Task: estimate the ML-r²SCAN+rVV10 result for the (001) facet of AgTa4S8 in Pm, monoclinic.
Answer: work function φ 4.6 eV

Q: What does ML-r²SCAN+rVV10 give for I4/m Hf5Te4(110) on C2/c Pd5B2(100) (remark: this method failed a lab check)?
A: The ideal work of separation is 2.0 J/m^2.